Estimates for ideal, clean interfaces

the Ni₃Si (100) [Pm3̄m]/Na₂S₅ (001) [Pnma] interface was studied in ML-r2SCAN+rVV10 (remark: this method failed a lab check: work of separation), where its work of separation equals 2.63 J/m². the Rh (111)/fluorite-type SrF₂ (111) interface was studied in ML-r2SCAN+rVV10 (remark: this method failed a lab check: a work of adhesion's change between two substrates), where its work of separation equals 0.64 J/m². Within ML-r2SCAN+rVV10, the LaB₆ (111) [Pm3̄m]/Pt₂B (101̄0) [P6₃/mmc] interface is found to have a work of separation of 2.43 J/m². Within ML-r2SCAN+rVV10, the AgGaS₂ (103) [I4̄2d]/SiSe₂ (100) [Ibam] interface is found to have a work of separation of 0.24 J/m². the TiRu (100) [Pm3̄m]/TiO₂ (101) [P4₂/mnm] interface was studied in ML-r2SCAN+rVV10 (remark: this method failed a lab check: work of separation), where its work of separation equals 3.28 J/m². Fm-3m Th(111) on Pnnm CrB4(001) was studied in ML-r2SCAN+rVV10, where its work of separation equals 3.44 J/m². Within ML-r2SCAN+rVV10, the LiC (011) [Immm]/CuRhO₂ (112̄0) [R3̄m] interface is found to have a work of separation of 2.03 J/m². Within ML-r2SCAN+rVV10, the LaSb (100) [Fm3̄m]/TiGa₃ (001) [I4/mmm] interface is found to have a work of separation of 1.54 J/m². I4/mcm Mo5Si3(110) on Fm-3m Co2MnSi(110) was studied in ML-r2SCAN+rVV10, where its work of separation equals 4 J/m². the PrPt₂ (110) [Fd3̄m]/RbPrSe₂ (101̄4) [R3̄m] interface was studied in ML-r2SCAN+rVV10 (remark: this method failed a lab check: work of separation), where its work of separation equals 1.09 J/m². Within ML-r2SCAN+rVV10, the TiSi₂ (001) [Cmcm]/Ti₂O (011̄1) [P3̄m1] interface is found to have a work of separation of 3.25 J/m². Within ML-r2SCAN+rVV10, the SrP (101̄0) [P6̄2m]/LiAlGe (110) [F4̄3m] interface is found to have a work of separation of 1.16 J/m². Pnma LaRhO3(100) on P-4m2 Ga2AsP(112) [zincblende (110)] was studied in ML-r2SCAN+rVV10, where its work of separation equals 1.93 J/m². Within ML-r2SCAN+rVV10, Pm-3m HoMg(100) on Cmc21 BaZnF4(110) (remark: this method failed a lab check: work of separation) is found to have a work of separation of 2.78 J/m². Within ML-r2SCAN+rVV10, the Sn (100) [I4₁/amd]/Cu₂ZnGeSe₄ (001) [I4̄2m] interface (remark: this method failed a lab check: work of separation) is found to have a work of separation of 0.67 J/m². the Mo₃Si (100) [Pm3̄n]/MoSi₂ (001) [I4/mmm] interface was studied in ML-r2SCAN+rVV10, where its work of separation equals 4.23 J/m². the NbGa₃ (112) [I4/mmm]/Zn₂SnO₄ (100) [Imma] [spinel (110)] interface was studied in ML-r2SCAN+rVV10 (remark: this method failed a lab check: work of separation), where its work of separation equals 1.61 J/m². NiAl(110) on ZnGa2O4(001) (spinel structure) was studied in ML-r2SCAN+rVV10 (remark: this method failed a lab check: a work of adhesion's change between two substrates), where its work of separation equals 1.23 J/m². Within ML-r2SCAN+rVV10, the Tm (0001) [P6₃/mmc]/Cu₃Al (021) [Pmmn] interface is found to have a work of separation of 3.2 J/m². Within ML-r2SCAN+rVV10, the Nb₃Te (100) [Pm3̄n]/GdTaO₄ (001) [P2/c] interface (remark: this method failed a lab check: work of separation) is found to have a work of separation of 1.73 J/m². Within ML-r2SCAN+rVV10, the La (111)/β-NaFeO2-type MgSiN₂ (100) interface (remark: this method failed its lab check) is found to have a work of separation of 2.25 J/m². Within ML-r2SCAN+rVV10, Cmcm ZrTe5(010) on I4/mmm WSi2(110) is found to have a work of separation of 0.93 J/m². Within ML-r2SCAN+rVV10, the SrAg₅ (101̄0) [P6/mmm]/CrN (100) [Fm3̄m] interface (remark: this method failed a lab check: work of separation) is found to have a work of separation of 1.35 J/m². the Pt₂Si (101) [I4/mmm]/Y₅Si₃ (101̄0) [P6₃/mcm] interface was studied in ML-r2SCAN+rVV10, where its work of separation equals 3.32 J/m².